# Approximate values from a learned model for known or invented materials (not calculations)

| Crystal | Symmetry | System | Theory | Remark | Result |
|---|---|---|---|---|---|
| Na2(BH4)Cl | I-42m | - | ML-r²SCAN+rVV10 | - | cohesive energy per atom 3.13 eV atom⁻¹ |
| TiCa2F8 | C2/m, #12 | at T = 300 K | ML-r²SCAN+U | - | frequency below which phonons contribute 90% of κ_L 278 cm-1 |
| BiSbTe3 | R3m | C on Sb's site, in the growth that favours it most | ML-r²SCAN+rVV10 with HSE06 band edges | further charges may be stable | defect formation energy at the valence band maximum (q = 0) 3.27 eV |
| CaTl2H8 | C2/m, #12 | - | ML-r²SCAN+rVV10 shifted to the HSE06 gap | - | static refractive index n(0) 2.20 |